Estimates, from a fitted model

compound | ML-estimated volume per atom [Å³]
monoclinic NaMoAsO₆ (No. 14) 12.86
SrSbPtO₆ 14.06
CaIBr 36.8
Ho₂Co₂₁B₆ 10.65
Ga₄CN₃O 12.27
SCuTi6O14 11.86